Machine-learning estimates, not calculations

* Pm-3m YPd3(100)/I4/mcm Hf2Si(101) interface: ML-predicted r2SCAN+rVV10 ideal work of separation (W_sep) 3.91 J/m2
* Fd-3m YIr2(100) on R-3m Ti5Al2C3(0001): ML-predicted r2SCAN+rVV10 ideal work of separation (W_sep) 4.57 J/m2
* Im-3m W(110) on R-3m CsICl2(11-20): ML-predicted r2SCAN+rVV10 (remark: this method failed a lab check: work of separation) ideal work of separation (W_sep) 1.59 J/m2
* I4/mmm TiAl3(101)/P4/mmm MnGa(001) interface: ML-predicted r2SCAN+rVV10 ideal work of separation (W_sep) 3.5 J/m2
* Fm-3m BaO(100)/Cmmm CdUO4(010) interface: ML-predicted r2SCAN+rVV10 ideal work of separation (W_sep) 0.51 J/m2
* Ca(111) on top of HfSiO4(101) (zircon structure): ML-predicted r2SCAN+rVV10 (remark: this method failed a lab check: a work of adhesion's change between two substrates) separation work 1.62 J/m2
* I4/mcm Mo5Si3(100) on Pnma NiSi(001): ML-predicted r2SCAN+rVV10 ideal work of separation (W_sep) 4.19 J/m2
* Ibam Ti6Ge5(010)/Fm-3m RbF(100) interface: ML-predicted r2SCAN+rVV10 (remark: this method failed a lab check: work of separation) ideal work of separation (W_sep) 0.76 J/m2
* P21/m Ir4Si5(001)/P4/mmm TlAlF4(001) interface: ML-predicted r2SCAN+rVV10 (remark: this method failed a lab check: work of separation) ideal work of separation (W_sep) 0.42 J/m2
* Pm-3m Ni3Si(110)/R-3m RbDyO2(10-14) interface: ML-predicted r2SCAN+rVV10 (remark: this method failed a lab check: work of separation) ideal work of separation (W_sep) 1.79 J/m2
* R-3m PdCoO2(01-12)/Pbam Ru5Si3(110) interface: ML-predicted r2SCAN+rVV10 ideal work of separation (W_sep) 2.61 J/m2
* P63/mmc C(0001)/P63/mmc NiSb(10-10) interface: ML-predicted r2SCAN+rVV10 ideal work of separation (W_sep) 0.33 J/m2
* Pnma PdGe(011)/P63/mmc Ti2GaC(0001) interface: ML-predicted r2SCAN+rVV10 ideal work of separation (W_sep) 3.65 J/m2
* P63/mmc Hf(10-10)/P21/m V2O5(001) interface: ML-predicted r2SCAN+rVV10 (remark: this method failed a lab check: work of separation) ideal work of separation (W_sep) 5.36 J/m2
* I4/mcm TiSb2(110)/Fm-3m YH2(111) interface: ML-predicted r2SCAN+rVV10 ideal work of separation (W_sep) 1.53 J/m2
* Pm-3n Nb3Au(111)/R3m MoS2(0001) interface: ML-predicted r2SCAN+rVV10 (remark: this method failed a lab check: work of separation) ideal work of separation (W_sep) 1.48 J/m2
* Cmcm TlI(010)/I-42d CuGaSe2(101) interface: ML-predicted r2SCAN+rVV10 ideal work of separation (W_sep) 0.36 J/m2
* Pnma CoB(110)/P4/nmm SnO(001) interface: ML-predicted r2SCAN+rVV10 (remark: this method failed a lab check: work of separation) ideal work of separation (W_sep) 1.82 J/m2
* Pm-3n Nb3Pt(100)/Pm-3m BaNbO3(100) interface: ML-predicted r2SCAN+rVV10 ideal work of separation (W_sep) 2.74 J/m2
* Pnma Ni2Si(100)/Fm-3m Ac(100) interface: ML-predicted r2SCAN+rVV10 ideal work of separation (W_sep) 3.04 J/m2
* R-3c Ni3C(10-14)/Im-3m Nb(110) interface: ML-predicted r2SCAN+rVV10 ideal work of separation (W_sep) 4.9 J/m2
* F-43m NiMnSb(110)/Fm-3m Pd(110) interface: ML-predicted r2SCAN+rVV10 ideal work of separation (W_sep) 3.59 J/m2
* Fm-3m Au(100) on P42/mnm MnF2(101): ML-predicted r2SCAN+rVV10 (remark: this method failed a lab check: work of separation) ideal work of separation (W_sep) 0.57 J/m2
* Fddd TiGe2(010)/R-3m TlSbTe2(0001) interface: ML-predicted r2SCAN+rVV10 (remark: this method failed a lab check: work of separation) ideal work of separation (W_sep) 0.54 J/m2